{"compound": "film of Fdd2 Sr₃P₄(100) on Cmcm CaSO₄(001)", "method": "ML-r2SCAN+rVV10", "interface dipole potential step ΔV [eV]": 0.6}